compound & space group & case & functional & remark & result \\
\hline
potassium platinum selenide KPt2Se3 & P-3m1, No. 164 & K-site vacancy & ML-HSE06 & further charges may be stable & (-/0) level relative to the valence band maximum 0.1 eV \\
silver magnesium molybdenum oxide Ag2Mg2Mo3O12 & P213, No. 198 & (100) slab & ML-r2SCAN & - & ionization potential 6.7 eV \\